Estimates, from a fitted model

Columns: ML-estimated band gap [eV]; ML-estimated incompressibility [GPa]; ML-estimated Young's modulus [GPa]; ML-estimated highest phonon frequency ω_max [cm-1]
Sr2ScGaS5, 2.90 56 74 428
KGaS2, 3.65 31.5 37.4 394
KSbTe2, 0.50 24.1 33.5 161
Tl7Ta4GaP2Se24, 1.28 22.6 26.6 423
KLu7S11, 2.36 65 76 344
Cu2ZnSn0.54Ge0.46S4, 1.73 76 83 382
Al2TeH6N2, 3.86 15.8 28.0 2796
Hg3ScSe4Br, 1.79 32.7 36.3 281
Se0.94S0.06, 1.91 14.7 24.4 353
Rb2W3Se3O16, 3.63 41.2 62 1013
HP0.05Ta0.95S3, 1.56 26.7 36.8 1712
BaCeAgS3, 2.10 51 68 277
LiBiSe2, 0.21 40.4 52 218
K2Zn2S3, 3.72 35.7 47.0 362
K6Ta2.2Nb1.8S25, 1.98 19.5 27.8 529
Mg5Co0.5Ni2.5O8, 3.72 169 252 605
BiCa3Sb, 0.73 38.2 54 210
SnTe0.5Se0.5, 0.42 38.6 44.1 118
EuAg2SnS4, 1.87 42.2 43.7 343
TlV3Cu4.8Ni0.2O13, 1.66 79 92 908
Cs2Al0.87AgBi0.13Br6 (Fm-3m), 2.98 19.1 20.8 294
RbScZnTe3, 1.38 23.5 36.1 238
CdGaBiTe, 0.31 46.5 46.3 201
YMg2VN4, 2.44 118 161 852